Approximate values from a learned model for possibly hypothetical materials (not simulated directly):

Task: estimate the ML-r²SCAN+rVV10 on a learned potential's paths result for Br hopping between interstitial positions in cadmium(II) bromide (CdBr2) (space group Pnma) (ion charge: -1, path: the easiest).
Answer: migration energy 0.18 eV

Task: estimate the ML-r²SCAN with HSE06's shift result for glassy (CaO)0.788(Al2O3)0.212 (remark: a learned potential made the glass; this method failed a lab check).
Answer: predicted Tauc bandgap Eg 4.97 eV

Q: What does ML-RPBE give for a (101) slab of LaNiRh (space group Pnma)?
A: The ΔE_N (RPBE) is -0.55 eV.

Q: What does ML-r²SCAN+rVV10 with HSE06 band edges give for the Hf(10-10)–MoS2 monolayer interface (remark: this method failed a lab check)?
A: The barrier height ΦBn is 0.98 eV.

Q: What does ML-r2SCAN give for a Nb3Mo gate on a-Al2O3 (remark: a learned potential made the glass)?
A: The ideal work of separation with unrelaxed surfaces is 2.71 J/m².

Q: What does ML-HSE06 give for Si2SnGe3P6 (space group Pc)?
A: The predicted band gap Eg is 0.81 eV.

Q: What does ML-r2SCAN give for the (001) surface of Gd3Lu4ScH8O8 (space group P-4)?
A: The IP is 5.10 eV.

Task: estimate the ML-r²SCAN and HSE06 result for Cu2Ge3O8 (space group C2/m).
Answer: ε(0) 10.6